* Lu₅AlSe₉ (P1̄, no. 2), Al on the Lu site (Al_Lu), optimal growth conditions for forming the defect: ML-r2SCAN with HSE06 band edges (remark: further charges may be stable) defect formation energy E^f for a mid-gap Fermi level 0.5 eV
* MgV2O6 (C2/m), Dy on Mg's site, in the growth that favours it most: ML-r2SCAN with HSE06 band edges (remark: further charges may be stable) defect formation energy E^f for a mid-gap Fermi level 0.2 eV
* LaNbO4 (I41/a), Cl on O's site, in the growth that favours it most: ML-r2SCAN with HSE06 band edges (remark: further charges may be stable) defect formation energy E^f for a mid-gap Fermi level 1.1 eV
* Ca₃Al₃SbGe₂O₁₄ (P321, no. 150), vacancy on the Ge sublattice (V_Ge), optimal growth conditions for forming the defect: ML-r2SCAN with HSE06 band edges (remark: further charges may be stable) defect formation energy E^f for a mid-gap Fermi level 5.5 eV
* BaMgBiF (P4/nmm, no. 129), La atom occupying a Ba lattice site (La_Ba), optimal growth conditions for forming the defect: ML-r2SCAN+rVV10 with HSE06 band edges (remark: further charges may be stable) defect formation energy E^f for a mid-gap Fermi level 0.1 eV
* Rb₂Na₂CeO₄ (C2/m, no. 12), N atom occupying an O lattice site (N_O), optimal growth conditions for forming the defect: ML-r2SCAN with HSE06 band edges (remark: further charges may be stable) defect formation energy E^f for a mid-gap Fermi level 2.6 eV
* BaMg7Se7S8 (P41), F on Se's site, in the growth that favours it most: ML-r2SCAN with HSE06 band edges (remark: further charges may be stable) defect formation energy E^f for a mid-gap Fermi level 1.3 eV
* Rb₂K₃AgP₂ (P6₃/mmc, no. 194), K on the Ag site (K_Ag), optimal growth conditions for forming the defect: ML-r2SCAN+rVV10 with HSE06 band edges (remark: further charges may be stable) defect formation energy E^f for a mid-gap Fermi level 0.9 eV
* Ca2ScSbO6 (P21/c), Zr on Sc's site, in the growth that favours it most: ML-r2SCAN with HSE06 band edges (remark: further charges may be stable) defect formation energy E^f for a mid-gap Fermi level -0.3 eV
* SrCa₂Se₃ (P3̄m1, no. 164), Pr atom occupying a Ca lattice site (Pr_Ca), optimal growth conditions for forming the defect: ML-r2SCAN+rVV10 with HSE06 band edges (remark: further charges may be stable) defect formation energy E^f for a mid-gap Fermi level -0.8 eV
* Bi2O2(SO4) (C2/c), interstitial Li, in the growth that favours it most: ML-r2SCAN with HSE06 band edges (remark: further charges may be stable) defect formation energy E^f for a mid-gap Fermi level 1.2 eV
* CuZr₂N₃ (P2/c, no. 13), H interstitial defect (Hᵢ), optimal growth conditions for forming the defect: ML-r2SCAN with HSE06 band edges (remark: further charges may be stable) defect formation energy E^f for a mid-gap Fermi level 1.0 eV